Output of a DFT surrogate for real and hypothetical materials:

* ZnSnAsP [I212121], at 300 K: ML-r2SCAN+rVV10 κ_lat without phonon-isotope scattering 24.8 W/(m·K)
* rhombohedral NaLuS2(0001) on trigonal Co2AlSi2(0001): ML-r2SCAN+rVV10 (remark: this method failed a lab check) interface separation energy 0.42 J/m²